Estimates, from a fitted model

# ML-estimated polycrystalline Poisson's ratio; ML-estimated enthalpy of formation [eV/atom]; ML-estimated highest zone-centre phonon frequency [wavenumbers]
ZnZrCr₂Sb₂: 0.26 -0.36 264
ErPWO7: 0.28 -2.82 1225
In₁.₇₈₈Mn₁.₁₉₂F₄: 0.34 -2.35 423
hexagonal Ce₂AlZn₉ [P6/mmm, hexagonal]: 0.27 -0.35 275
Sc₂Ag₃F₉: 0.37 -2.91 518
AgCdScSe₃: 0.34 -1.02 247
RbHoRuO₄: 0.30 -2.34 730
Si0.06Sn0.94 [Fm-3m]: 0.34 -0.02 194
Ba₀.₉₂Ni₄Sb₂.₁₃Sn₉.₈₇: 0.29 -0.32 213
Ni₂Se₃: 0.31 -0.32 259
Mn₀.₉₁Ga₀.₀₉: 0.24 -0.09 319
praseodymium diarsenide: 0.26 -1.13 232
hexagonal Fe₀.₁Au₀.₉O₂ [P6₃/mmc, hexagonal]: 0.31 -0.15 755
K0.06Cs0.94Cl: 0.27 -2.30 122
Ag₂S₀.₉₉Se₀.₀₁: 0.42 -0.11 268
W₀.₈Si₀.₂: 0.30 -0.10 388
Ti₃SbH₆N: 0.26 -0.52 1667
cubic Er₃Fe₅O₁₂ [Ia-3d, cubic]: 0.29 -2.60 732
ScV₂: 0.37 -0.02 303
Ti0.9Zr0.1C0.14N0.77: 0.22 -1.69 658